Estimates, from a fitted model

Columns: ML-estimated band gap [eV]; ML-estimated Debye temperature [K]; ML-estimated volume per atom [Å³/atom]
Ba2NNbS3 = 2.26 222 25.6
Ag0.5Li0.5CuBr3 = 1.52 146 24.7
La2O6ScV = 1.59 449 12.74
Al0.1376In1.5824As0.26O3 (P-3m1, no. 164) = 3.61 411 12.57
Ba0.1Mg0.9Ti2O5 = 3.32 637 11.54
Cd0.98Mg0.02PSe3 = 2.33 178 24.8
LaPrSe8V2 = 0.83 215 24.8
Nb2PS4 = 0.77 361 18.10
Cl2Ge3Se9Yb4 = 1.49 202 25.0
GaN3SnZn = 1.88 495 12.77
Pb0.9Mg0.1O = 2.39 186 18.74
CeCsTe2 = 2.16 143 42.2
AgTe3YZn (Cmcm, no. 63) = 1.15 179 28.2
K2Mo2O11S2 = 3.44 272 15.19
AgP0.4Bi0.6O2 = 2.48 215 14.96
Cd3La1.4Nd0.6O6 = 3.09 329 14.86
K3In3Ge7Se20 = 2.20 178 28.0
Sc0.85Sb0.15KSe2 = 1.80 251 26.5
Sb2Se8SnZn3 = 1.38 193 26.3
Cu0.94Mg0.06Br = 2.94 169 23.4
BaDyAg0.99Li0.01Te3 = 1.42 174 31.7
CClO = 4.77 196 18.02
MgH5C3SN4 = 4.58 301 12.38
Cu1.92O0.96P0.1128Sb0.0072 = 2.40 220 12.77